Learned estimates of DFT results (not first-principles results):

According to ML-r2SCAN with HSE06 band edges, Li replacing Cd in CdZnS2 [Pna2_1] (growth conditions most conducive to defect formation) (remark: further charges may be stable) has a formation energy with Fermi level in mid gap of 0.13 eV.
At the ML-r2SCAN with HSE06 band edges level, a vacant S site in AgMg2ScS4 [I-42m] (growth conditions most conducive to defect formation) (remark: further charges may be stable) shows a formation energy with Fermi level in mid gap of 3.21 eV.